Surrogate-model predictions

crystal, symmetry, system, functional, result
SiC, P63mc, "interstitially diffusing Cr in charge state +3, 4H", ML-HSE06, energy barrier for diffusion (excluding formation) 3.17 eV
SnO2, P42/mnm, "Ga migration by the interstitial mechanism, rutile, charge +1", ML-estimated HSE06, diffusion barrier 0.67 eV
zinc-blende ZnTe, -, +1 state of vacancy-assisted Se on Te sites (with V_Te), ML-predicted r2SCAN, migration barrier 1.82 eV
Sc2O3, -, "+2 state of Fe_Sc + V_Sc complex, bixbyite", ML-estimated r2SCAN, migration energy 2.75 eV
zinc-blende GaAs, -, interstitial Pd atom in charge state 0, estimated r2SCAN, migration barrier 0.33 eV
Pt, Fm-3m, "Re_Pt–V_Pt complex, fcc", estimated r2SCAN, diffusion barrier 1.67 eV
bixbyite Y2O3, -, +1 state of Cl atom at an interstitial site, ML-predicted r2SCAN, long-range migration barrier 1.64 eV
ZrO2, P42/nmc, "interstitial Ta diffusion, tetragonal, charge +2", ML-estimated r2SCAN, migration energy 2 eV
Si, Fd-3m, "Zr migration by the interstitial mechanism, diamond-cubic, charge 0", ML-HSE06, kinetic barrier to long-range diffusion 2.31 eV
GaSb, F-43m, "Li_Ga bound to a nearest-neighbour Ga vacancy [+1], zinc-blende", surrogate HSE06, migration enthalpy 1.34 eV
ordered zinc-blende SiGe, -, "diffusion of interstitial vanadium, +3 charge state", ML-predicted r2SCAN, migration barrier 1.35 eV
ZnS, F-43m, "Sb migration by the vacancy mechanism, zinc-blende, on Zn's site, paired with a vacancy of Zn, charge -1", surrogate r2SCAN, hopping barrier for long-range diffusion 1.69 eV
Al2O3, -, "Br_O bound to a nearest-neighbour O vacancy with charge +3, θ-phase", ML-predicted HSE06, migration barrier 2.42 eV
Si2N2O, Cmc21, "Mn migration by the interstitial mechanism, orthorhombic, charge 0", ML-estimated r2SCAN, energy barrier for diffusion (excluding formation) 0.41 eV
YOF, R-3m, "Pt in interstitial configuration, q = 0, rhombohedral", surrogate r2SCAN, activation energy for migration 1.53 eV
GeO2, -, "mobile interstitial P in charge state +1, rutile", ML-r2SCAN, migration barrier 1.41 eV
orthorhombic NiSi, -, Sb_Ni + V_Ni complex, ML-predicted r2SCAN, rate-limiting migration barrier 2.42 eV
Y3Al5O12, -, "Cr interstitial in charge state 0, garnet", ML-HSE06, migration barrier 0.74 eV
BeO, P63mc, "Au_i carrying total charge -1, wurtzite", estimated r2SCAN, migration barrier 1 eV
MoS2, P63/mmc, "interstitial Ga atom in the +3 charge state, bulk 2H", ML-estimated r2SCAN, diffusion barrier 1.13 eV
CaF2, Fm-3m, "migration of interstitial Ta, fluorite-type, charge +1", ML-predicted r2SCAN, hopping barrier for long-range diffusion 1.95 eV
cuprite Cu2O, -, +1 state of interstitial As atoms, ML-estimated r2SCAN, energy barrier for diffusion (excluding formation) 0.72 eV
TiO2, I41/amd, "mobile interstitial Ta, q = +2, anatase", estimated HSE06, kinetic barrier to long-range diffusion 1.6 eV
ZrSiO4, -, "diffusing Hf interstitials [+4], zircon-type", ML-predicted HSE06, migration energy 1.14 eV
Ge, -, "-1 state of Cl atom at an interstitial site, diamond-cubic", surrogate r2SCAN, activation energy for migration 1.17 eV
WSe2, P63/mmc, "Hf in interstitial configuration with charge +1, bulk 2H", ML-predicted r2SCAN, energy barrier for diffusion (excluding formation) 1.83 eV
orthorhombic YF3, -, Au(i) in charge state -1, surrogate r2SCAN, energy barrier for diffusion (excluding formation) 0.96 eV
AlN, P63mc, "arsenic migration by the interstitial mechanism, wurtzite, charge +3", ML-estimated r2SCAN, energy barrier for diffusion (excluding formation) 1.61 eV
GaN, -, "Ag in interstitial configuration with charge +1, wurtzite", estimated r2SCAN, hopping barrier for long-range diffusion 0.72 eV
HfO2, Pca21, "interstitial Co in the +2 charge state, polar orthorhombic", surrogate HSE06, migration barrier 2.86 eV
Mo, Im-3m, "Sr hopping via vacancies, bcc, on Mo's site, paired with a vacancy of Mo", estimated r2SCAN, long-range migration barrier 1.73 eV
HfSiO4, I41/amd, "N in interstitial configuration, q = -1, zircon-type", ML-predicted HSE06, rate-limiting migration barrier 1.32 eV